Estimates from a network trained on simulations for materials that may not exist (not calculations):

Formula & Method & Remark & Result \\
\hline
junction between Ge and Al$_{0.0625}$Ga$_{0.9375}$As$_{0.6875}$P$_{0.3125}$, pseudomorphic on Ge(110) & ML-HSE06 + SOC & this method failed a lab check & valence band offset E$_v$(Ge) − E$_v$(Al$_{0.0625}$Ga$_{0.9375}$As$_{0.6875}$P$_{0.3125}$) 0.72 eV \\
junction between GaAs and Ge$_{0.15625}$Si$_{0.84375}$, pseudomorphic on GaAs(001) & ML-HSE06 + SOC & this method failed a lab check & valence band offset E$_v$(GaAs) − E$_v$(Si$_{0.84375}$Ge$_{0.15625}$) 0.00 eV \\